These calculated values have been blurred a little, so none is exact.

The impurity energy at the interface relative to the Si interior for Si₀.₅Ge₀.₅ on (110) Si with Ga substitution for either Ge or Si at the interface (1.19×10¹⁴ atoms/cm²) (remark: the alloy is an ordered stand-in), according to approximate r²SCAN, is -0.2 eV.
Modelling Si₀.₅Ge₀.₅ on (110) Si with C substitution for either Ge or Si at the interface (1.19×10¹⁴ atoms/cm²) (remark: the alloy is an ordered stand-in) with approximate HSE06, one finds that the segregation energy E_seg from the Si₀.₅Ge₀.₅ interior is about -0.1 eV.
Entry for Si₀.₅Ge₀.₅ on (110) Si with Al substitution for either Ge or Si at the interface (0.6×10¹⁴ atoms/cm²) (remark: the alloy is an ordered stand-in): approximate r²SCAN segregation energy E_seg from the Si₀.₅Ge₀.₅ interior = 0.04 eV.
The predicted impurity energy at the interface relative to the Si interior for Pb in place of Ge or Si at the interface of Ge on Si(111) (1.95×10¹⁴ per cm²), using approximate HSE06, is about -0.1 eV.
Q: What is the approximate r²SCAN impurity energy at the interface relative to the Ge interior for substitutional In on Ge or Si sites at the Ge/Si(110) interface (1.59×10¹⁴ atoms/cm²)? A: 0.07 eV.
The segregation energy E_seg from the Al₀.₅Ga₀.₅As interior obtained with approximate HSE06 for substitutional Sc on the Al or Ga site at the Al₀.₅Ga₀.₅As/GaAs(001) heterointerface (1.56×10¹⁴ atoms/cm²) is 0.03 eV.
In this work, the segregation energy E_seg from the GaAs interior for substitutional Si on the Al or Ga site at the Al₀.₂₅Ga₀.₇₅As/GaAs(001) heterointerface (0.78×10¹⁴ atoms/cm²) at the approximate r²SCAN level is -0.02 eV.
Q: What is the approximate r²SCAN segregation energy E_seg from the In₀.₅Ga₀.₅As interior for Se in place of As or P at the interface of In0.5Ga0.5As on InP(001) (0.72×10¹⁴ per cm²)? A: about 0.00 eV.
If approximate HSE06 is used for an interstitial F atom at the Si₀.₅Ge₀.₅-on-Ge(001) interface (1.55×10¹⁴ atoms/cm²) (remark: the alloy is an ordered stand-in), the resulting segregation energy E_seg from the Si₀.₅Ge₀.₅ interior is about -0.1 eV.
Approximate HSE06 predicts the impurity energy at the interface relative to the Si interior for an interstitial O atom at the Si₀.₅Ge₀.₅-on-Si(001) interface (1.69×10¹⁴ atoms/cm²) (remark: the alloy is an ordered stand-in) to be about -0.03 eV.
Q: What is the approximate r²SCAN segregation energy E_seg from the Si₀.₅Ge₀.₅ interior for an interstitial O atom at the Si₀.₅Ge₀.₅-on-Si(111) interface (1.95×10¹⁴ atoms/cm²) (remark: the alloy is an ordered stand-in)? A: 0.05 eV.
